Machine-learning estimates for materials that may not exist:

Compound	Method	Remark	Work of separation per unit area [J/m^2]
TaON(100) (P21/c) on top of LaGa2(0001) (P6/mmm)	ML-r2SCAN+rVV10	this method failed a lab check	2.4
Cu3Ge(100) (Pmmn) on top of AlGaN2(010) (Pmc21) [wurtzite (10-10)]	ML-r2SCAN+rVV10	this method failed a lab check	1.9
NbAs2(001) (C2/m) on top of TiSi(001) (Pnma)	ML-r2SCAN+rVV10	this method failed a lab check	2.9
I4/mmm SrO2(001) on F-43m AlAs(110)	ML-r2SCAN+rVV10	this method failed a lab check	1.0
AcH2(111) (Fm-3m) on top of MgAl2C2(0001) (P-3m1)	ML-r2SCAN+rVV10	this method failed a lab check	1.0
Pt3Ge2(101) (Pnma) on top of MgS(100) (Fm-3m)	ML-r2SCAN+rVV10	this method failed a lab check	0.8
RbHoSe2(10-14) (R-3m) on top of Bi2MgO6(101) (P42/mnm), fit 2	ML-r2SCAN+rVV10	this method failed a lab check	1.7
NdSb(100) (Fm-3m) on top of Lu2O3(110) (Ia-3)	ML-r2SCAN+rVV10	this method failed a lab check	0.9
Cu3PSe4(110) (Pmn21) on top of Cu2CdSnS4(001) (I-42m)	ML-r2SCAN+rVV10	this method failed a lab check	0.5
InGaO3(11-20) (P63/mmc) on top of CdCl2(0001) (R-3m)	ML-r2SCAN+rVV10	this method failed a lab check	0.3
Fm-3m LiBr(100) on Cmcm ScGe(001)	ML-r2SCAN+rVV10	this method failed a lab check	0.6
Pd(111) (Fm-3m) on top of BaWO4(001) (I41/a)	ML-r2SCAN+rVV10	this method failed a lab check	0.8